Rough figures, taken from calculations and perturbed at random.

In the approximate HSE06 description of a F-for-O substitution complexed with a Si-for-Hf substitution in monoclinic hafnium(IV) oxide (P2$_1$/c, monoclinic), the E$_{bind}$ (isolated defects minus complex) for neutral defects is 1.4 eV.
Turning to the Sn impurity in Cu at T = 650 K, the approximate r2SCAN segregation energy at the most favorable site amounts to about -1.34 eV.
Modelling Cr$_{i}$ migration in cubic zinc telluride (F$\bar{4}$3m, cubic, zinc-blende, neutral charge state, unpaired electrons: 4) (remark: The search reached its limit of time before it had tried every likely hop, so a lower path is likelier than usual; In r2SCAN, at the highest saddle, a mostly filled level lies 0.15 eV above the host's conduction edge, so with that method's gap the defect may not hold this charge there; The lowest form's or the saddle's largest moves, in the smaller cell and then in HSE06, add up to over 0.8 Å, so HSE06's value is less sure) with approximate r2SCAN, one finds that the 3D migration energy barrier E$_m$ is about 0.5 eV.
This section concerns Va$_{Ru}$-mediated Co$_{Ru}$ diffusion in hexagonal elemental ruthenium (P6$_3$/mmc, hexagonal, hcp), whose energy of the highest-lying transition state in which the impurity atom moves in approximate r2SCAN is 1.72 eV.
Our approximate PBE0 estimate of the E(2+/1+) - E$_{VBM}$ for a Si antisite on the Hf site in zircon-type hafnium(IV) silicate (remark: the host may rearrange around Si_Hf(+2)) is 1.0 eV.
Within approximate HSE06, the E$_{bind}$ (isolated defects minus complex) for neutral defects for Al on Hf's site next to Lu on Hf's site in monoclinic HfO2 (P21/c) (remark: the host may rearrange around Al_Hf–Lu_Hf(0)) comes to 1.01 eV.
Approximate HSE06 E$_{bind}$ (isolated defects minus complex) for Sn$_{Si}^{0}$ + Zr$_{Si}^{0}$ ⇌ (Sn$_{Si}$–Zr$_{Si}$)$^{0}$ for a Sn-for-Si substitution complexed with a Zr-for-Si substitution in low quartz (silicon(IV) oxide): -0.4 eV.
What does approximate r2SCAN+rVV10 with HSE06 band edges give for the barrier height for holes going from Sr$_4$P$_2$O to GeS of Sr$_4$P$_2$O(001) (I4/mmm) on GeS(001) (Pnma)? 0.1 eV.
The approximate r2SCAN functional places the dopant segregation energy (interface minus Ge bulk) for Cu_i at the GaAs/Ge(001) heterointerface (0.78×10¹⁴ atoms/cm²) (remark: another sort of site lies lower) at -0.09 eV.
If you need the E$_{bind}$ (isolated defects minus complex) for neutral defects for Sn on Si's site next to a vacancy of Si in diamond cubic Si (Fd-3m), approximate HSE06 gives about 0.87 eV.
The dopant segregation energy (interface minus Si bulk) obtained with approximate HSE06 for B in place of Ge or Si at the interface of Si0.75Ge0.25 on Si(110) (1.19×10¹⁴ per cm²) (remark: the alloy is an ordered stand-in) is about -0.08 eV.
